A fitted model's guesses for real and hypothetical materials.

According to ML-r2SCAN+U, Ni$_5$Mo$_3$N$_4$O$_{24}$ (P-42$_1$c) (300 K) has a k$_L$ (no isotope scattering) of 1.29 W m⁻¹ K⁻¹.
According to ML-r2SCAN, LaAuGa (P-6m2) has a K$_0$ of 79 GPa.
According to ML-r2SCAN+U, ZrV3O5 (P21/m) (remark: without LO-TO splitting) has an ω$_{max}$(Γ) of 623 cm^-1.
According to ML-r2SCAN+rVV10, In$_3$Hg$_2$Bi$_3$S$_8$ (Cm) has an average linear thermal expansion coefficient at 300 K of 12.7 ppm/°C.
At the ML model of the study of adsorption in HSE06 (starting from r2SCAN's structures) level, the Th$_4$GeSb$_3$(221) surface (Pm-3m) shows a DFT-HSE06 adsorption energy of atomic hydrogen of -0.46 eV.
At the ML-r2SCAN level, the yttrium sulfide(0001) surface (R-3) (from the bulk band edges) shows an E$_{vac}$ − E$_{VBM}$ of 5.32 eV.
According to ML-HSE06, the AsTeS$_3$(011) surface (P2$_1$/c) (from the bulk band edges) has an E$_{vac}$ − E$_{VBM}$ of 5.47 eV.
At the ML-r2SCAN+rVV10 with HSE06 band edges level, CaTi$_2$O$_4$ (001) [Cmcm] on RbBr (110) [Fm-3m] (remark: this method failed a lab check) shows an n-SBH of 0.57 eV.
At the ML-r2SCAN with HSE06 band edges level, a substitutional N impurity at the O site in Ag$_2$MgGeO$_4$ (I-4) (remark: further charges may be stable) shows an E(1+/0) - E$_{VBM}$ of 0.40 eV.
At the ML-r2SCAN+rVV10 level, Fe$_7$H$_3$Rb$_2$NO$_4$ (C2/c) shows an electron effective mass m* of 2.45 m_e.
At the ML-r2SCAN with HSE06 band edges level, a Na vacancy in Na$_5$Y$_3$Sc$_2$Se$_{10}$ (Amm2) (remark: further charges may be stable) shows an E(0/1-) - E$_{VBM}$ of 0.15 eV.
At the ML model of the study of adsorption in HSE06 (starting from r2SCAN's structures) level, the (102) surface of ZrHfO (P4/nmm) shows a DFT-HSE06 adsorption energy of atomic hydrogen of -1.22 eV.